{"formula": "hydrogen in palladium at 600 K", "xc": "ML-DFT-r2SCAN", "ΔG_seg at grain boundaries [eV]": -0.1}
{"formula": "titanium in platinum at 900 K", "xc": "ML-DFT-r2SCAN", "ΔG_seg at grain boundaries [eV]": 0.0}
{"formula": "scandium in gold at 500 K", "xc": "ML-DFT-r2SCAN", "ΔG_seg at grain boundaries [eV]": -0.2}
{"formula": "Mo in Al at 550 K", "xc": "ML-DFT-r2SCAN", "ΔG_seg at grain boundaries [eV]": -0.3}
{"formula": "Bi in hcp Co at 700 K", "xc": "ML-DFT-r2SCAN", "ΔG_seg at grain boundaries [eV]": -1.0}
{"formula": "vanadium in nickel at 500 K", "xc": "ML-DFT-r2SCAN", "ΔG_seg at grain boundaries [eV]": -0.2}
{"formula": "Au in Pd at 400 K", "xc": "ML-DFT-r2SCAN", "ΔG_seg at grain boundaries [eV]": -0.2}
{"formula": "N in Ir at 650 K", "xc": "ML-DFT-r2SCAN", "ΔG_seg at grain boundaries [eV]": -1.2}
{"formula": "chlorine in titanium at 500 K", "xc": "ML-DFT-r2SCAN", "ΔG_seg at grain boundaries [eV]": -0.4}
{"formula": "thallium in copper at 800 K", "xc": "ML-DFT-r2SCAN", "ΔG_seg at grain boundaries [eV]": -0.7}
{"formula": "fluorine in molybdenum at 550 K", "xc": "ML-DFT-r2SCAN", "ΔG_seg at grain boundaries [eV]": -2.7}
{"formula": "bromine in copper at 500 K", "xc": "ML-DFT-r2SCAN", "ΔG_seg at grain boundaries [eV]": -1.2}
{"formula": "F in Cu at 450 K", "xc": "ML-DFT-r2SCAN", "ΔG_seg at grain boundaries [eV]": -1.0}
{"formula": "zinc in ruthenium at 900 K", "xc": "ML-DFT-r2SCAN", "ΔG_seg at grain boundaries [eV]": -0.5}
{"formula": "oxygen in rhodium at 900 K", "xc": "ML-DFT-r2SCAN", "ΔG_seg at grain boundaries [eV]": -1.1}
{"formula": "indium in aluminum at 650 K", "xc": "ML-DFT-r2SCAN", "ΔG_seg at grain boundaries [eV]": -0.5}
{"formula": "Ru in hcp Co at 750 K", "xc": "ML-DFT-r2SCAN", "ΔG_seg at grain boundaries [eV]": -0.2}
{"formula": "beryllium in tantalum at 550 K", "xc": "ML-DFT-r2SCAN", "ΔG_seg at grain boundaries [eV]": -1.8}
{"formula": "Cd in Cu at 500 K", "xc": "ML-DFT-r2SCAN", "ΔG_seg at grain boundaries [eV]": -0.5}
{"formula": "Al in Mo at 400 K", "xc": "ML-DFT-r2SCAN", "ΔG_seg at grain boundaries [eV]": -0.3}
{"formula": "oxygen in tungsten at 650 K", "xc": "ML-DFT-r2SCAN", "ΔG_seg at grain boundaries [eV]": -3.2}
{"formula": "ruthenium in nickel at 650 K", "xc": "ML-DFT-r2SCAN", "ΔG_seg at grain boundaries [eV]": -0.2}
{"formula": "Sr in Ti at 600 K", "xc": "ML-DFT-r2SCAN", "ΔG_seg at grain boundaries [eV]": -0.5}
{"formula": "palladium in gold at 800 K", "xc": "ML-DFT-r2SCAN", "ΔG_seg at grain boundaries [eV]": -0.1}